Approximate values from a learned model for known or invented materials (not first-principles results)

## orthorhombic Pb2Li2O5 [#44], (010) facet
ML-DFT (r2SCAN) results
E_vac − E_VBM: 6.71 eV